Machine-learning estimates, not calculations

## Fm-3m Co2FeAl(111)/R-3m CsICl2(11-20) junction
estimated r2SCAN+rVV10 results
remark: this method failed a lab check: work of separation
separation work: 1.77 J m⁻²

## Zn(0001) on Ti-ended PbTiO3(100) (tetragonal perovskite structure)
estimated r2SCAN+rVV10 results
remark: this method failed a lab check: a work of adhesion's change between two substrates
ideal work of separation (W_sep): 0.69 J m⁻²

## Pm-3m SrMg(110) on Fddd SrN6(011)
estimated r2SCAN+rVV10 results
remark: this method failed a lab check: work of separation
separation work: 0.75 J m⁻²

## Fm-3m LiBr(100)/C2/m Ga2O3(100) junction
estimated r2SCAN+rVV10 results
separation work: 0.32 J m⁻²

## R-3m B6O(0001)/I4/mmm BaO2(001) junction
estimated r2SCAN+rVV10 results
separation work: 2.43 J m⁻²

## I4/mmm HfH2(101)/R-3m Ca2AsI(0001) junction
estimated r2SCAN+rVV10 results
remark: this method failed a lab check: work of separation
separation work: 0.25 J m⁻²

## Fd-3m LiGa(100) on Fm-3m Ac(110)
estimated r2SCAN+rVV10 results
separation work: 1.53 J m⁻²

## Pm-3m Ni3Si(111)/R-3m PdCoO2(01-15) junction
estimated r2SCAN+rVV10 results
separation work: 2.77 J m⁻²

## I41/amd YSi2(001)/P42/mnm V8N(110) junction
estimated r2SCAN+rVV10 results
separation work: 3.71 J m⁻²

## P41212 SiO2(101)/Fm-3m Rb2O(111) junction
estimated r2SCAN+rVV10 results
separation work: 1.19 J m⁻²

## Cu(111) on YB2(10−11) (aluminium diboride structure)
estimated r2SCAN+rVV10 results
remark: this method has passed no lab check, and failed one on pairs that react
ideal work of separation (W_sep): 2.78 J m⁻²

## Pmmn Ag3Sn(001) on Pmmm KAuO2(011)
estimated r2SCAN+rVV10 results
remark: this method failed a lab check: work of separation
separation work: 0.7 J m⁻²

## Fddd Ag2SeO4(001)/P-3m1 BaMg2P2(0001) junction
estimated r2SCAN+rVV10 results
separation work: 1.28 J m⁻²

## Cc Cu2SiSe3(010)/P21/m HfSe3(10-1) junction
estimated r2SCAN+rVV10 results
separation work: 0.39 J m⁻²

## I4/mmm MoSi2(001) on P42/nmc Nb4O5(100)
estimated r2SCAN+rVV10 results
separation work: 3.7 J m⁻²

## Pnma GaO2H(100) on Pm-3m RbCaF3(100)
estimated r2SCAN+rVV10 results
separation work: 0.65 J m⁻²